La3Sn7/β-Ga2O3(010) interface; ML-DFT-r2SCAN; interface energy E_int -0.4 J m⁻²
Pt5Ga3 on CdTe(110); ML-DFT-r2SCAN; interface energy E_int 0.8 J m⁻²
Hf5Si3 on 3C-SiC(001); ML-DFT-r2SCAN; interface energy E_int 1.9 J m⁻²
CuS on ZnSe(110); ML-DFT-r2SCAN; interface energy E_int 0.7 J m⁻²
ZrOs/AlGaN2(000-1) interface; ML-DFT-r2SCAN; interface energy E_int 1.4 J m⁻²
YC2/AlAs(110) interface; ML-DFT-r2SCAN; interface energy E_int 0.0 J m⁻²
ZrMo2 on GaSb(110); ML-DFT-r2SCAN; interface energy E_int 0.3 J m⁻²
RhO2 on O-terminated diamond(001); ML-DFT-r2SCAN; interface energy E_int -1.5 J m⁻²